Estimates, from a fitted model

# ML-estimated band gap [eV]; ML-estimated ΔH_f [eV/atom]; ML-estimated high-frequency permittivity; ML-estimated compression modulus [gigapascals]; ML-estimated mean atomic volume [Å³]
Ag₂ScTlI₆ | 2.25 -0.83 5.1 16 36
Hg₂Ti₂O₇ | 2.84 -2.03 5.8 160 12.2
Ag₂RbPS₄ | 2.97 -0.60 5.2 41 23
In₃AgSe₅ | 1.17 -0.55 7.1 35 28
Mg₀.₆₁Zn₀.₃₉WO₄ | 4.07 -2.43 4.21 160 11.0
NiLiCl₃ | 3.51 -1.44 3.13 26 19.6
KNd2Ag3Te5 | 1.22 -1.02 8.9 37 30
Fe₂.₂₅Ga₀.₇₅S₄ | 0.59 -0.65 10.9 76 17.7
Sm2MgSnO6 | 4.86 -3.16 3.87 160 12.4
Ni2Pd3F10 | 3.40 -1.91 2.87 100 12.5
La₀.₃₂Ce₀.₆₈Mg₂H₇Pd | 1.33 -0.47 5.9 61 10.3
PrRbGeSe₄ | 2.30 -1.33 5.6 22 30
C2/c Na2CdSe2O8 | 4.21 -1.33 2.82 43 13.8
Sm0.95La0.05InO3 | 4.21 -2.86 4.15 170 13.6
Sn₃Ag₂NiSe₈ | 0.79 -0.37 13.3 48 24
CaMg₀.₄Zn₁.₆N₂ | 2.12 -0.69 5.8 120 12.6